Machine-learning estimates for possibly hypothetical materials (not calculations):

Crystal, Theory, Remark, Predicted optical gap E_opt from Tauc extrapolation [eV]
"melt-quenched amorphous calcium silicon oxynitride (Si/(Ca+Si) = 0.45, N/(N+O) = 0.34)", ML-r²SCAN with HSE06's shift, a learned potential made the glass; this method failed a lab check, 4.61